Machine-learning estimates (not first-principles results)

La3AlC2O (space group Cmcm, No. 63), (130) face by ML-r²SCAN -> workfunction 2.3 eV
Ba6YO7 (space group R-3, No. 148) by ML-r2SCAN+rVV10, quasi-harmonic to first order -> mean linear thermal expansion coefficient at 300 K from r2SCAN 14 10⁻⁶/K
VPd6Al (space group P4/mmm, No. 123) by ML-r²SCAN -> shear modulus 73 GPa
amorphous Co44Zr29Y27 oxide by ML-r²SCAN (remark: a learned potential made the glass) -> static relative permittivity 19
Cd2ZnSnF8 (space group Cmmm, No. 65) by ML-HSE06 -> predicted band gap 3.6 eV
Ca2NiSi3 (space group P6/mmm, No. 191) by ML-r²SCAN -> formation energy from the elements -0.6 eV atom⁻¹
stack with a mixed oxide of radium (75%) and indium (25%) between amorphous SiO2 and amorphous HfO2 by ML-r²SCAN (remark: a learned potential made the glass; this method failed a lab check; the HfO2 is largely crystalline) -> V_th shift -1.01 V
GaN channel with an a-GeZrO4 dielectric by ML-r2SCAN with hybrid band edges (remark: a learned potential made the glass; this method failed a lab check) -> CBM of GeZrO4 relative to GaN 1.6 eV
MgZnSe2 (space group P-4m2, No. 115), Cu substitutional on Mg by ML-r2SCAN+rVV10 with HSE06 band edges (remark: further charges may be stable) -> (0/1−) charge transition level above the VBM 1.4 eV
TlFePuO6 (space group P-31c), Mn on Fe's site, in the growth that favours it most by ML-r2SCAN with HSE06 band edges (remark: further charges may be stable) -> ΔH_f (E_F = E_VBM + E_g/2) 0.0 eV
CaZnO2 (space group P2_1, No. 4) by ML-r²SCAN -> hole effective mass m_p* 2.9 m₀
RbLiF2 (space group C2/c, No. 15) by ML-r²SCAN -> m_e* 0.5 m₀